Predictions of a model fitted to DFT for real and hypothetical materials (not simulated directly).

Calculations on Bi1 Ga2 Se4 in P4/nnc with ML-r²SCAN+rVV10 yield an isotopically pure average lattice thermal conductivity at 300 K (r2SCAN, BTE) of 3.09 W/mK.
With ML-r2SCAN, we obtain for Hf2 K3 Na1 Se6 in C2/m (at 300 K) a lattice contribution to thermal conductivity in the isotopically pure limit of 1.69 W/mK.